Estimated by a model fitted to DFT

According to ML-predicted r²SCAN+rVV10, the Ti5Al2C3(0001)/VIr3(110) interface has an interface separation energy of 5.92 J/m².